# ML estimates for real and hypothetical materials

We ran ML-r2SCAN meta-GGA on Ca3Ir6Sn2 in Im-3m and found that its plasma energy is 2.35 eV.
When amorphous C87F8Si5 at 2.998 g/cm³ is calculated with ML-r2SCAN+rVV10 (remark: a learned potential made the glass), the formation energy is 0.41 eV/atom.
When Hf₂C (101) in P4/nmm is calculated with ML-RPBE, the E_ad of H using RPBE is -1.08 eV.
When a-Al₂O₃ covered by BeMn is calculated with ML-r2SCAN meta-GGA (remark: a learned potential made the glass), the ideal work of separation with unrelaxed surfaces is 2.35 J/m².
When SnMgTl₂S₄ in I4̄2m is calculated with ML-HSEsol, the predicted band gap is 1.51 eV.
We ran ML-r2SCAN meta-GGA on CeVO4Cl in C2/m and found that its predicted band gap is 1.32 eV.
We ran ML-r2SCAN meta-GGA on Au₂CoRh in P4/nmm and found that its formation enthalpy is 0.05 eV/atom.
We ran ML-r2SCAN+rVV10 on cubic VRh₃(100)/cubic In(100), lattice match 4 (remark: this method failed a lab check) and found that its work of separation per unit area is 3.47 J/m².
When melt-quenched amorphous Ga₂O₃-Al₂O₃-CaO (molar ratio 42.2:30.2:27.6) is calculated with ML-r2SCAN+rVV10 (remark: a learned potential made the glass), the formation energy is -2.61 eV/atom.
When Ta₃As₂Mo in P4/mmm is calculated with ML-r2SCAN meta-GGA, the predicted band gap is 0.00 eV.
When MoBaO₄ (010) in Cmcm (from the bulk band edges) is calculated with ML-r2SCAN meta-GGA, the E_vac − E_VBM is 7.70 eV.
We ran ML-r2SCAN meta-GGA on NbCaO₄ in P1̄ (remark: without LO-TO splitting) and found that its ω_max(Γ) is 960 cm⁻¹.
We ran ML-r2SCAN+rVV10 on tetragonal ZnGeAs₂(101)/hexagonal GaN(101̄0) (remark: this method failed a lab check) and found that its work of separation per unit area is 1.22 J/m².
When CaGaF5 in C2/c is calculated with ML-r2SCAN+rVV10, the predicted band gap is 6.93 eV.
When LaInO3/KNbO3 on NdGaO3(001) is calculated with an ML model of a dielectric-dependent hybrid + SOC (remark: this method failed a lab check), the conduction band offset E_c(KNbO₃) − E_c(LaInO₃) is -2.36 eV.
When monoclinic Ca₃WO₆(010) on a tetragonal Nd₂O₂Te(101) substrate, lattice match 2 is calculated with ML-r2SCAN+rVV10 with HSE06 band edges (remark: 4f levels left out), the valence band offset E_v(Ca₃WO₆) − E_v(Nd₂O₂Te) is -3.01 eV.
We ran ML-r2SCAN meta-GGA on a neutral O vacancy (V_O) in Mo₂CaSrSe₄O₄ in P1̄ (O-rich growth conditions) and found that its formation energy E_f is 4.55 eV.
When the InGaAs (In fraction 0.375)/InAsP (P fraction 0.5625) heterojunction, coherently strained to (001)-oriented AlAs₀.₉₃₇₅Sb₀.₀₆₂₅ is calculated with ML-HSE06 + SOC (remark: this method failed a lab check), the valence band offset E_v(In₀.₃₇₅Ga₀.₆₂₅As) − E_v(InAs₀.₄₃₇₅P₀.₅₆₂₅) is 0.13 eV.
When AgLuO₂ (0001) in R3̄m is calculated with ML-r2SCAN meta-GGA, the E_vac − E_VBM is 4.24 eV.
When the NiAl(110)/spinel-type MgAl₂O₄(001) interface is calculated with ML-r2SCAN+rVV10 (remark: this method failed a lab check), the interface separation energy is 0.65 J/m².
We ran an ML model of a learned potential on melt-quenched amorphous Sr₀.₅₅Si₀.₄₅O₁.₂₄N₀.₁₄ and found that its ρ_mass is 3.75 g/cc.
When RbKOHBr in P2₁/m is calculated with ML-r2SCAN and r2SCAN+rVV10, the optical dielectric constant is 2.36.
We ran ML-r2SCAN meta-GGA on YHo2In6Cu2Ni in Immm and found that its plasma energy is 3.30 eV.
We ran ML-HSE06 hybrid DFT on Ti₂SnO₅ in C2/c and found that its predicted band gap is 2.19 eV.
We ran ML-r2SCAN+rVV10 on Bi₄Ag₄Sr₃Ba in P3̄m1 and found that its plasma energy is 0.67 eV.
When In8Te12S3 in C2/c (temperature: 300) is calculated with ML-r2SCAN+rVV10, the direction-averaged phonon thermal conductivity of the isotopically pure crystal at room temperature from the Boltzmann transport equation with r2SCAN is 0.74 W/m-K.
When NiSO₃·5H₂O (101) in P1 (from the bulk band edges) is calculated with ML-HSE06 hybrid DFT, the E_vac − E_VBM is 7.12 eV.
When FePt₃ in contact with β-Ga₂O₃(100) is calculated with ML-r2SCAN with HSE06 band edges (remark: this method failed a lab check), the n-type Schottky barrier height is 0.93 eV.
When AlTiRh₂ in I4/mmm is calculated with ML-DFT (PBEsol), the shear modulus of elasticity is 99 GPa.
When TiK₂Se₃ (001) in P2₁/m is calculated with ML-r2SCAN meta-GGA, the E_vac − E_VBM is 4.53 eV.
We ran ML-r2SCAN+rVV10 on melt-quenched amorphous Te₆₉Ge₂₂Si₉ (remark: a learned potential made the glass) and found that its mass density ρ_m is 5.12 g/cc.
When melt-quenched amorphous Te₄₇Si₂₂Ge₂₀As₁₁ is calculated with ML-r2SCAN with HSE06's shift (remark: a learned potential made the glass; this method failed a lab check), the predicted Tauc gap is 0.76 eV.